Estimates, from a fitted model

Columns: ML-estimated lattice thermal conductivity [W/(m K)]; ML-estimated Debye characteristic temperature [K]; ML-estimated Young's modulus [GPa]; ML-estimated formation enthalpy [eV/atom]
TaGeNi2: 2.0 231 140 -0.40
CrGeSe3: 3.7 233 54 -0.54
RuGe0.3Sb2Te0.7: 1.7 256 120 -0.29
Ce0.36Pr0.54Fe4Sb12: 1.2 300 130 -0.22
CuHg0.15Cd0.85InSe3: 1.5 196 52 -0.55
Hf4Si7Al4: 7.3 452 210 -0.51
Tl1.98K0.02HgSiTe4: 0.26 116 24 -0.25
Ga0.96In1.04Se3: 1.9 202 46 -0.73